## crystalline Lu3ScC4 on amorphous HfO2
ML-r2SCAN results
remark: a learned potential made the glass; this method failed a lab check
effective work function (EWF): 3.43 eV

## amorphous Mg0.8Si0.2O1.2 on a SiGe substrate
ML-r²SCAN with hybrid band edges results
remark: a learned potential made the glass; this method failed a lab check
ΔEc (Mg0.8Si0.2O1.2 relative to SiGe): 2.21 eV

## Ni2B/3C-SiC(100) interface
ML-r2SCAN results
areal energy density of the interface: 1.51 J/m²

## Re2CrZnAg2B6P12 (space group #36)
ML-r2SCAN results
lattice contribution to the thermal conductivity at 300 K (directional average, single isotope per element, r2SCAN + BTE): 7.5 W/m-K

## Pt2Ti2La (001) surface (space group #139)
an ML model of the study of adsorption in HSE06 (starting from r²SCAN's structures) results
DFT-HSE06 adsorption energy of atomic hydrogen: -0.63 eV

## amorphous gallium-selenium-sulfur (39 at.% Ga, 35 at.% Se and 26 at.% S)
ML-r²SCAN+rVV10 results
remark: a learned potential made the glass
Young's modulus of elasticity: 38.7 GPa

## SrSiO3 (space group #15), copper interstitial
an ML model of the study of a defect (r²SCAN, against HSE06's band edges, with one trapped carrier's self-interaction removed) results
remark: further charges may be stable
formation energy of the defect with the Fermi level at mid-gap, under growth conditions that favour it: 1.67 eV

## P63/m Si3N4(10-10) on P63/mmc Mg(10-10), fit 3
ML-r²SCAN+rVV10 results
remark: this method failed a lab check
work of separation: 2.51 J/m²